Estimates, from a fitted model

Columns: ML-estimated mean atomic volume [Å^3]; ML-estimated formation energy [eV/atom]
ordered K1.5Cs0.5MoO4, 19.23 -2.23
Sr2V2H2OF10, 12.41 -3.17
Ge0.8Mo0.2S, 20.5 -0.42
KH6C3SO6, 10.81 -0.95
CsNb0.8Ta0.2F6, 18.20 -3.32
PrH3CSeO7, 11.50 -1.72
CoO7, 14.11 -0.22
SrMg2H6, 11.42 -0.39
Rb1.8N0.2H0.48TeCl6, 28.5 -1.22
Pd(AuGe)2, 16.98 -0.18
Sr2DyTa3Te2O15, 14.50 -2.77
La3ONS2, 21.8 -2.67
BaZr(PO4)2, 14.56 -3.18
K0.95Na0.05AgO, 22.0 -0.90
AgB3F10, 12.74 -2.69
Ca2ZnRuO6, 11.53 -2.16
CaH4C5ClNO, 11.78 -0.58
Na2GaCoF7, 12.47 -2.79
NaTbSb4O12, 12.35 -2.06
GdAgMo2H8, 9.23 -0.19
BiSeBrO3, 18.37 -1.03
FeMo2O6, 11.62 -1.90
Sb3Ti, 23.3 -0.36
Na2ZnSi, 23.4 -0.12